orthorhombic CaAg₂SiTe₄ (space group #18)
functional: ML-DFT-HSE06
energy of formation: -0.6 eV/atom

Pt₂Si(100) on hexagonal BN(0001)
functional: ML-r2SCAN+rVV10 with HSE06 band edges
remark: this method failed a lab check
electron barrier: 3.5 eV

rhombohedral ordered CaBr₀.₅Cl₁.₅ (space group #166), V_Br
functional: ML-r2SCAN+rVV10 with HSE06 band edges
remark: further charges may be stable
transition level above valence band (0/-1): 5.3 eV

Rb2CaThSe4 (space group P2/m)
functional: ML-GW (G₀W₀@r2SCAN)
estimated band gap: 3.6 eV

a-Te₄₆As₃₃Se₂₁
functional: ML-r2SCAN with HSE06's shift
remark: a learned potential made the glass; this method failed a lab check
estimated Tauc gap: 0.9 eV

film of Cr₃C₂(001) on TiO₂(100) (P4₂/mnm)
functional: ML-r2SCAN+rVV10
remark: this method failed a lab check
work of separation: 2.3 J/m²

V-doped Pd at 800 K
functional: ML-DFT-r2SCAN
free energy of segregation to grain boundaries: -0.1 eV

TlAg2GaO4 (space group I-4)
functional: ML-DFT-r2SCAN
bulk modulus: 96 GPa

triclinic Ca₂B₂O₅ (space group #2), C_O, under the most favorable growth conditions for the defect
functional: ML-r2SCAN with HSE06 band edges
remark: further charges may be stable
formation energy with Fermi level in mid gap: 3.6 eV

hexagonal AlPd₂Y (10-10) surface (space group #194)
functional: ML-DFT-r2SCAN
work function: 3.8 eV

In-doped Ir at 550 K
functional: ML-DFT-r2SCAN
free energy of segregation to grain boundaries: -0.8 eV

AuAlSe2 (space group C2)
functional: ML-DFT-r2SCAN
mean electron mass: 0.4 m_e